# Values estimated by a neural network for materials that may not exist (not first-principles results)

Within ML-r²SCAN with HSE06 band edges, the Y$_5$Ge$_3$/Si(100) interface (remark: this method failed a lab check) is found to have an electron Schottky barrier of 0.13 eV.

the interface of ZnSe$_{1-x}$Te$_x$ (x = 0.3125) with Al$_{0.3125}$Ga$_{0.6875}$As$_{0.625}$Sb$_{0.375}$ grown on GaAs(001) was studied in ML-HSE06 with spin–orbit coupling (remark: this method failed a lab check), where its electron barrier from ZnSe$_{0.6875}$Te$_{0.3125}$ into Al$_{0.3125}$Ga$_{0.6875}$As$_{0.625}$Sb$_{0.375}$ equals 0.15 eV.

Within ML-r2SCAN, amorphous Nb72W28 (remark: a learned potential made the glass) is found to have an energy of formation from the elements of 0.22 eV atom⁻¹.

Within ML-r²SCAN+U, Zr$_3$Sr$_4$O$_{10}$ (Fmm2) (remark: without LO-TO splitting) is found to have a maximum zone-center phonon frequency (no LO-TO splitting) of 763 cm^-1.

Within ML-r²SCAN+rVV10, Sr2Ti3ZnSnO10 (P-1) is found to have an estimated bandgap energy of 2.12 eV.

Al$_4$Au$_2$Ba (P6$_3$mc) was studied in ML-r2SCAN, where its ΔE$_f$ equals -0.49 eV atom⁻¹.

F on Se's site in CuBSe2 (I-42d) was studied in ML-HSE06 (remark: further charges may be stable), where its (1+/0) level relative to the valence band maximum equals 1.08 eV.

Within ML-r²SCAN+U and HSE06, NdRa$_2$AsO$_6$ (P$\bar{1}$) is found to have a low-frequency dielectric constant of 22.8.

the TaPO$_5$ (112) surface (P$\bar{4}$m2) (from the bulk band edges) was studied in ML-r2SCAN, where its ionization energy equals 9.19 eV.

glassy germanium-antimony-tellurium-selenium (30 at.% Ge, 26 at.% Sb, 12 at.% Te and 32 at.% Se) was studied in ML-r²SCAN+D3 (remark: a learned potential made the glass), where its form. energy equals -0.04 eV atom⁻¹.

SnTiCo$_2$ (Pmma) was studied in ML-r2SCAN, where its modulus of rigidity (G) equals 60 GPa.

Fm$\bar{3}$m Ir(111) grown on I$\bar{4}$3d Sc$_4$C$_3$(110) was studied in ML-r²SCAN+rVV10 (remark: this method failed a lab check), where its work of separation per unit area equals 3.89 J m⁻².

Within ML-r²SCAN+rVV10, Cs$_2$Se$_5$ (P2$_1$2$_1$2$_1$) is found to have a hole effective mass of 3.5 m_e.

amorphous Hf21Ge12Te61Se6 was studied in ML-r²SCAN+rVV10 (remark: a learned potential made the glass), where its mass per unit volume equals 6.65 g/cm³.

Al on Sn's site in MgSnN2 (I-42d) was studied in ML-HSE06 (remark: further charges may be stable), where its (0/1-) level relative to the valence band maximum equals 0.55 eV.

A neutral Va$_{Cs}$ center in Ca$_2$K$_3$CsSe$_4$ (P6$_3$mc) (Cs-rich) was studied in ML-r2SCAN, where its energy of formation equals 3.35 eV.

Within ML-r²SCAN+U+rVV10, ThV2O7 (Pa-3) is found to have a low-frequency dielectric constant of 11.0.

glassy Ca$_{16.5}$Ta$_{9.6}$Y$_{6.9}$Zr$_{5.4}$O$_{61.6}$ was studied in ML-r2SCAN (remark: a learned potential made the glass), where its static relative permittivity equals 17.4.

A Sb$_{Si}$ center in Cd$_2$Si$_2$AsP$_3$ (C2) was studied in ML-HSE06 (remark: further charges may be stable), where its (1+/0) level relative to the valence band maximum equals 1.55 eV.

Within ML-r2SCAN, TaSnYO$_6$ (P4$_2$nm) is found to have a hole effective mass of 2.14 m_e.

Within ML-RPBE, the CdCa$_4$S$_5$ (11$\bar{2}$0) surface (R3m) is found to have a ΔE$_{ads}$(HCOO) at the RPBE level of -0.58 eV.

Within ML-r²SCAN on a learned potential's paths, Sn vacancy migration in SnTi$_2$Si (P2$_1$/m) (path: the easiest) is found to have an activation energy for migration of 0.57 eV.

the BeCu$_4$Y (21$\bar{3}$0) surface (P$\bar{6}$m2) was studied in ML-r2SCAN, where its surface energy per unit area equals 1.65 J m⁻².

Zn4B6O13 (I-43m) was studied in ML-r²SCAN, quasi-harmonic to first order, where its direction-averaged linear expansion coefficient α$_L$(300 K) computed with the r2SCAN functional equals 3.3 ×10⁻⁶ K⁻¹.